Surrogate-model predictions

Crystal & Functional & Remark & Result \\
\hline
VFeSb (110)/hexagonal MoS₂ (0001) & ML-predicted r2SCAN+rVV10 & - & work of interfacial separation 0.81 J/m2 \\
Cu₂ZnGeS₄ (110)/ScNiBi (110) & ML-predicted r2SCAN+rVV10 & - & work of interfacial separation 1.34 J/m2 \\
ThN (111)/Nb₅Ge₃ (101) & ML-predicted r2SCAN+rVV10 & - & work of interfacial separation 3.17 J/m2 \\
A15 W (100)/Na (110) & ML-predicted r2SCAN+rVV10 & - & work of interfacial separation 1.66 J/m2 \\
film of Ir (111) on fluorite-type NiSi₂ (110) & ML-predicted r2SCAN+rVV10 & this method has passed no lab check, and failed one on pairs that react & work of separation (WoS) 4.28 J/m2 \\
VIr₃ (111)/Gd₂BiO₂ (001) & ML-predicted r2SCAN+rVV10 & - & work of interfacial separation 3.51 J/m2 \\
Fm-3m Co2MnSi(110) on I-4 Zr3Te(110) & ML-predicted r2SCAN+rVV10 & - & work of interfacial separation 3.85 J/m2 \\
film of CuZn (110) on matlockite-type BiOCl (001) & ML-predicted r2SCAN+rVV10 & this method failed a lab check: a work of adhesion's change between two substrates & work of separation (WoS) 0.3 J/m2 \\
Fm-3m PtSn2(111) on I41/amd MoB(001) & ML-predicted r2SCAN+rVV10 & - & work of interfacial separation 1.67 J/m2 \\
film of Ca (001) on β-NaFeO2-type LiGaO₂ (100) & ML-predicted r2SCAN+rVV10 & this method failed a lab check: a work of adhesion's change between two substrates & work of separation (WoS) 2.37 J/m2 \\
Rh₂P (110)/Hf₃AlN (010) & ML-predicted r2SCAN+rVV10 & - & work of interfacial separation 4.32 J/m2 \\
I-42d CaGeN2(100) on Pnma BaI2(101) & ML-predicted r2SCAN+rVV10 & - & work of interfacial separation 1.02 J/m2 \\